Surrogate-model predictions

estimated HSE06 gives the Cd_Si-F_i pair in quartz (SiO2) (P3221) a neutral complex dissociation energy of 1.42 eV. ML-predicted HSE06 predicts that the nearest-neighbour pair of Si at a site normally held by W and one Ba atom in place of a host W atom in 2H-WSe2 (remark: shallow levels aren't counted) has a transition level above valence band (-1/-2) of 0.87 eV. ML-HSE06 gives Ti substituting for Si directly beside the Bi_Si substitutional defect in 4H-SiC an energy lowering upon pairing, Bi_Si(+1) + Ti_Si(0) → Bi_Si–Ti_Si(+1) of 0.08 eV. surrogate HSE06 predicts that silicon on the nitrogen site next to a V_N vacancy in wurtzite AlN has a pair binding energy (Si_N(-1) + v_N(-1) → Si_N–v_N(-2)) of 0.75 eV.